Machine-learning estimates, not calculations

Task: estimate the surrogate r2SCAN+rVV10 result for a NdScO3(001)/Cu3TaSe4(110) stack.
Answer: work of separation W_sep 1.03 J/m^2

Q: What does surrogate r2SCAN+rVV10 give for a Hf(0001)/Ti3AlC2(0001) stack?
A: The work of separation W_sep is 4.41 J/m^2.

Task: estimate the surrogate r2SCAN+rVV10 result for an Al(111)/RuB2(100) stack.
Answer: work of separation W_sep 2.96 J/m^2

Q: What does surrogate r2SCAN+rVV10 give for a Ni3Se2(01-12)/ScGe2(021) stack?
A: The work of separation W_sep is 1.89 J/m^2.

Q: What does surrogate r2SCAN+rVV10 give for a MgPSe3(0001)/Ta2O5(100) stack?
A: The work of separation W_sep is 0.3 J/m^2.

Q: What does surrogate r2SCAN+rVV10 give for a Cu6Sn5(110)/CoPt(100) stack?
A: The work of separation W_sep is 3.32 J/m^2.

Q: What does surrogate r2SCAN+rVV10 give for Pmmn Ag3Sn(001) on Pm-3m NbIr3(100)?
A: The work of separation W_sep is 3.42 J/m^2.

Q: What does surrogate r2SCAN+rVV10 give for a TaIr3(100)/Rb2S3(110) stack (remark: this method failed a lab check: work of separation)?
A: The work of separation W_sep is 1.96 J/m^2.

Task: estimate the surrogate r2SCAN+rVV10 result for a Si3Ge(112) [diamond structure (110)]/BiAlO3(11-20) stack.
Answer: work of separation W_sep 2.59 J/m^2

Task: estimate the surrogate r2SCAN+rVV10 result for a PbTe(111)/SrSi6N8(010) stack.
Answer: work of separation W_sep 0.61 J/m^2

Task: estimate the surrogate r2SCAN+rVV10 result for a TiAl3(001)/SrNb2O6(010) stack (remark: this method failed a lab check: work of separation).
Answer: work of separation W_sep 1.84 J/m^2

Q: What does surrogate r2SCAN+rVV10 give for a W5Si3(101)/BaNiO3(10-10) stack (remark: this method failed a lab check: work of separation)?
A: The work of separation W_sep is 2.99 J/m^2.

Task: estimate the surrogate r2SCAN+rVV10 result for a Tm2O2S(01-11)/Ca2Ta2O7(100) stack.
Answer: work of separation W_sep 1.12 J/m^2

Task: estimate the surrogate r2SCAN+rVV10 result for a β-Co(100)/PbBr2(101) stack (remark: this method failed a lab check: work of separation).
Answer: work of separation W_sep 0.99 J/m^2

Q: What does surrogate r2SCAN+rVV10 give for a CoGa(110)/SiO2(100) (P4_12_12) stack (remark: this method failed a lab check: work of separation)?
A: The work of separation W_sep is 2.1 J/m^2.

Q: What does surrogate r2SCAN+rVV10 give for a MgAs4(100)/GdTaO4(001) stack?
A: The work of separation W_sep is 0.6 J/m^2.

Q: What does surrogate r2SCAN+rVV10 give for a NbSe3(001)/CoGe(100) stack?
A: The work of separation W_sep is 1.1 J/m^2.

Q: What does surrogate r2SCAN+rVV10 give for Al(001) on Nb2C(01−12) (anti-CdI2 structure) (remark: this method has passed no lab check, and failed one on pairs that react)?
A: The work of separation W_sep is 3.15 J/m^2.

Task: estimate the surrogate r2SCAN+rVV10 result for a VH2(111)/Ni3Si(111) stack.
Answer: work of separation W_sep 2.78 J/m^2

Task: estimate the surrogate r2SCAN+rVV10 result for a BaPd(010)/LuNbO4(110) stack (remark: this method failed a lab check: work of separation).
Answer: work of separation W_sep 1.15 J/m^2

Q: What does surrogate r2SCAN+rVV10 give for an YCu5(11-21)/LaZn(111) stack?
A: The work of separation W_sep is 2.53 J/m^2.

Q: What does surrogate r2SCAN+rVV10 give for a B13C2(01-12)/Bi2TeO6(010) stack (remark: this method failed a lab check: work of separation)?
A: The work of separation W_sep is 3.92 J/m^2.

Task: estimate the surrogate r2SCAN+rVV10 result for a Sb2Te(0001)/HoHg(100) stack.
Answer: work of separation W_sep 2.31 J/m^2

Task: estimate the surrogate r2SCAN+rVV10 result for P63/mmc AuSn(10-10) on I4/mmm Mn3Ga(001).
Answer: work of separation W_sep 2.38 J/m^2